Estimates from a network trained on simulations for real and hypothetical materials

Crystal	Space group	Method	Frohlich constant for electrons
BaCeN2	No. 194	ML-r²SCAN	1.2